Estimates, from a fitted model

Table. ML-estimated band gap [electron volts].
Ca₃GeO₅ is 4.87
Sn₀.₉In₀.₁S is 1.10
P21/c Li3NdN6O18 is 4.56
Bi₀.₃Sb₁.₇Te₂S is 0.37
Ba₂TaGaO₆ is 4.32
Mg₀.₉Ti₂Zn₀.₁P₂O₁₀ is 3.31
Ag₀.₀₂Na₀.₉₈V₂O₅ is 0.93
Sn₂BrAlSe₅ is 1.81
Y3BTeO9 is 4.32
Fe₈Cd₃P₄O₂₄ is 2.32
PbSe₀.₃₃S₀.₆₇ is 0.33
Gd₄B₃SbO₁₂ is 4.58
Ge0.73TeSn0.27 is 0.52
rhombohedral ScGaIn₂O₆ (R3̄, rhombohedral) is 3.81
LiBiSe₂ is 0.21
MnAs₂SeO₇ is 3.47
Rb₂Pd₃S₄ is 1.66
Ca0.2Sr1.8CdAs2 is 1.16
Cs3Bi1.3Sb0.7Br9 is 2.42
Cs₀.₁Rb₀.₉HgSbSe₃ is 1.70
Rb₃SiPO₇ is 6.01
Co₀.₀₄Sn₀.₉₆S₂ is 2.05
tetragonal Dy₀.₉Pr₀.₁VTe₄ (I4₁/amd, tetragonal) is 0.24
B₁.₉₂MnTiCo₀.₀₈O₆ is 2.43
LiYGeO₄ is 5.69
cubic In₀.₉Ga₀.₁As₀.₆P₀.₄ (F4̄3m, cubic) is 0.85
Cu₂Al₂GeS₆ is 2.52
Rb₃B₆IO₁₀ is 5.91
Mg₀.₁₈Cd₀.₈₂O is 2.67
BaLi₂GeO₄ is 5.62
InAlTe₃ is 1.37
CuSnTe₃ is 0.44